According to ML-HSE, Rb2NaC6N9 (space group P63/m) has an electronic permittivity of 2.42.
At the ML-r2SCAN and r2SCAN+rVV10 level, orthorhombic AgBaCeSe3 (space group Cmcm, No. 63) shows an electronic permittivity of 6.30.
At the ML-r2SCAN+rVV10 level, hexagonal MnNa6S4 (space group P63mc, No. 186) (300 K) shows an isotopically pure lattice thermal conductivity of 1.44 W/(m K).
At the ML-r2SCAN with HSE06 band edges level, the point defect In_Na in monoclinic KNaO4W (space group Cc, No. 9) (growth conditions giving the lowest defect formation energy) (remark: further charges may be stable) shows a formation energy with Fermi level in mid gap of 0.54 eV.
At the ML-r²SCAN level, the (130) surface of Ta2Mn (space group Cmcm) shows a work function of 4.29 eV.
According to ML-HSE06 with spin–orbit coupling, an InAs/Al0.375Ga0.625As0.875Sb0.125 heterostructure on GaAs(110) (remark: this method failed a lab check) has a hole barrier from the first layer into the second of 0.38 eV.
According to ML-r2SCAN+rVV10, 2L-RuOCl2 (remark: this method failed a lab check) has a work of separation of 0.270 J/m².
At the ML-r2SCAN+rVV10 with HSE06 band edges level, Cmcm ZrSi2(010) on P-4m2 InGaP2(100) [zincblende (110)] (remark: this method failed a lab check) shows an electron barrier of 1.00 eV.